1. Co2O12PbSi4 (space group No. 125): ML-r2SCAN+U Debye sound velocity vD 3.69 km s⁻¹